TaThN3 (R-3c) | ML-DFT (r2SCAN) | predicted bandgap 1.18 eV